Rough figures, taken from calculations and perturbed at random

approximate hybrid DFT (HSE06) run on monoclinic HfO2, barium-aluminum pair (Ba_Hf–Al_Hf) (remark: the host may rearrange around Al_Hf–Ba_Hf(0); the host may rearrange around Ba_Hf(0)) finished: binding energy (positive if they attract) (Al_Hf(0) + Ba_Hf(0) → Al_Hf–Ba_Hf(0)) = 2.07 eV